| Formula | Symmetry | Theory | Volume scaling exponent of the magnetic moment |
|---|---|---|---|
| GaIr₃Pt₂₄W₄ intermetallic | Pmmm, no. 47 | ML-r2SCAN | 5.97 |